Estimated by a model fitted to DFT

Task: estimate the surrogate r²SCAN+rVV10 result for hexagonal yttrium diboride (101̄1) on a cubic Nb₃Al₂C(100) substrate.
Answer: ideal work of separation 3.93 J/m²

Q: What does surrogate r²SCAN+rVV10 give for B2 YAg(100) on a pyrochlore calcium pyrotantalate (100) substrate (remark: this method failed a lab check: work of separation)?
A: The ideal work of separation is 2.11 J/m².

Q: What does surrogate r²SCAN+rVV10 give for F-43m InAs(110) on P-4m2 CdZnTe2(112) [zincblende (110)]?
A: The ideal work of separation is 1.06 J/m².

Q: What does surrogate r²SCAN+rVV10 give for cubic Sc₃InN(100) on a tetragonal rubidium azide (001) substrate (remark: this method failed a lab check: work of separation)?
A: The ideal work of separation is 1.91 J/m².